Estimates, from a fitted model

For each compound: ML-estimated band gap energy [eV]; ML-estimated enthalpy of formation [eV/atom]; ML-estimated melting point [K]; ML-estimated indentation hardness [GPa]; ML-estimated thermal conductivity [W/(m K)]
SrCo2Bi2O7 = 1.26 -1.6 1302 5.1 1.91
Ba3In2P4 = 1.34 -1.0 1451 3.37 1.47
Rb2Zn3S4 = 3.82 -1.2 1336 1.48 1.40
Ca3Bi2TeSe0.8O8.2 = 2.92 -2.1 1301 3.33 1.05
S0.06Se0.94F4 = 5.47 -1.7 264 1.11 1.01
Cs3HgCl5 = 4.17 -1.8 703 0.473 0.437
Na0.92Cu0.08In5S8 = 2.09 -0.8 1259 2.38 2.03
Pb3FeNb2O9 = 1.83 -2.1 1462 4.82 1.30